Estimated by a model fitted to DFT

Crystal & Theory & Remark & Work of separation [J m⁻²] \\
\hline
hexagonal Cr$_{2}$AlC(10$\bar{1}$0) on orthorhombic IrSi(101) & estimated r2SCAN+rVV10 & - & 2.48 \\
monoclinic ZrTe$_{3}$(001) on monoclinic Ti$_{8}$Se$_{3}$(001) & estimated r2SCAN+rVV10 & - & 1.73 \\
tetragonal CoPt(001) on hexagonal LaSeF(10$\bar{1}$0) & estimated r2SCAN+rVV10 & this method failed a lab check: work of separation & 0.57 \\
hexagonal Ti$_{2}$GaC(0001) on cubic Ge(110) & estimated r2SCAN+rVV10 & this method failed a lab check: work of separation & 3.65 \\
orthorhombic NiB(010) on cubic InAs(110) & estimated r2SCAN+rVV10 & this method failed a lab check: work of separation & 1.21 \\
P213 PdGa(111) on Fm-3m Pd(111) & estimated r2SCAN+rVV10 & - & 3.35 \\
Fm-3m Co2MnSi(111) on C2/c Ta6S(001) & estimated r2SCAN+rVV10 & - & 4.87 \\
interface between AgMg(110) and CeO$_{2}$(110) (fluorite type) & estimated r2SCAN+rVV10 & this method failed a lab check: a work of adhesion's change between two substrates & 1.58 \\
hexagonal Sr(0001) on cubic K(111) & estimated r2SCAN+rVV10 & - & 0.42 \\
orthorhombic Nb$_{5}$B$_{6}$(010) on cubic YPtSb(110) & estimated r2SCAN+rVV10 & this method failed a lab check: work of separation & 2.96 \\
P63/mmc Re(10-11) on Pnma P2O5(100) & estimated r2SCAN+rVV10 & this method failed a lab check: work of separation & 0.54 \\
cubic Cu$_{15}$Si$_{4}$(110) on cubic LaZn(110) & estimated r2SCAN+rVV10 & - & 2.75 \\
cubic Al(100) on hexagonal Er(10$\bar{1}$1) & estimated r2SCAN+rVV10 & - & 2.7 \\
cubic Na(110) on tetragonal IrO$_{2}$(110) & estimated r2SCAN+rVV10 & - & 2.48 \\
hexagonal Ti$_{3}$Al(0001) on tetragonal Rb$_{2}$HgO$_{2}$(001) & estimated r2SCAN+rVV10 & this method failed a lab check: work of separation & 0.44 \\
cubic TbZn(100) on monoclinic Hf$_{2}$Te(001) & estimated r2SCAN+rVV10 & - & 1.99 \\
cubic MgAu(110) on hexagonal LaZn$_{5}$(11$\bar{2}$1) & estimated r2SCAN+rVV10 & - & 1.97 \\
tetragonal NbTe$_{4}$(100) on cubic Mo$_{3}$Al$_{2}$C(110) & estimated r2SCAN+rVV10 & - & 1.55 \\
interface between Sc(0001) and Ru-terminated RuSi(111) (caesium chloride type) & estimated r2SCAN+rVV10 & this method has passed no lab check, and failed one on pairs that react & 4.28 \\
cubic KCl(100) on cubic Ca$_{3}$BiN(100) & estimated r2SCAN+rVV10 & - & 0.41 \\
P42/mnm MgH2(110) on F-43m GaSb(110) & estimated r2SCAN+rVV10 & - & 0.75 \\
cubic Ag(110) on cubic PrCd(100) & estimated r2SCAN+rVV10 & - & 2.14 \\
tetragonal MoSi$_{2}$(110) on orthorhombic NiB(111) & estimated r2SCAN+rVV10 & - & 3.17 \\
cubic NbO(110) on orthorhombic Ag$_{2}$SeO$_{4}$(011) & estimated r2SCAN+rVV10 & this method failed a lab check: work of separation & 1.97 \\